Every entry in this file is a machine-learned estimate of what the listed functional would return, not a calculated or measured result. Some random noise has been added.

With estimated HSE06 hybrid DFT, the binding energy (positive means attraction) for neutral defects for the (As_{O}–Br_{O}) defect complex in rutile germanium dioxide (P4₂/mnm, tetragonal) is 2.4 eV.
For a pair made of the vanadium interstitial and a substitutional arsenic impurity at the oxygen site in alpha-Al2O3, the estimated HSE06 hybrid DFT pairing energy (neutral defects, isolated defects minus complex) is 5.40 eV.
For the vacancy-N pair (v_Zr–N_O) in hafnium zirconium oxide (HfZrO4) (Pc, ordered alloy phase), we find the estimated HSE06 hybrid DFT E_bind (positive means attraction) for neutral pair from neutral constituents to be 2.3 eV.
Question: For one indium atom in place of a host Si atom at the buried interface of CaGe-covered Si(110) (remark: an idealized interface), what is the bulk-to-interface segregation energy in estimated r2SCAN meta-GGA? Answer: -1.11 eV.
Within the estimated r²SCAN+rVV10 approximation, the relaxed work of separation for a film of Ru(0001) on B-type pentoxide-type Nb2O5(111) with phosphorus at an areal density of 4.0 nm^-2 at the interface (remark: this method failed a lab check: a work of adhesion's change between two substrates) takes the value 0.5 J/m^2.
According to estimated HSE06 hybrid DFT, the E<sub>b</sub> (> 0 is attractive) for neutral pair from neutral constituents for S on C's site next to interstitial Na in 3C-SiC (F-43m) equals 0.7 eV.
Modelling the Sr (fcc)/Si(110) interface with tellurium on a host lattice site (remark: an idealized interface) with estimated r2SCAN meta-GGA, one finds that the bulk-to-interface transfer energy (dopant energy at the best interface site minus that in the semiconductor) is -4.86 eV.
The value we adopt for the estimated r²SCAN+rVV10 work of separation after relaxation of the interface between Sb(0001) and tugarinovite-type WO2(111) containing chlorine at a dose of 4.6e14 cm^-2 (remark: this method has passed no lab check, and failed one on pairs that react) is about 0.18 J/m^2.
Estimated HSE06 hybrid DFT | the Cd_Ga-Fe_i associate in CuAu-type InGaAs2 (alloy with ordered site occupancy) | binding energy (positive if they attract) (between neutral defects) | 1.39 eV
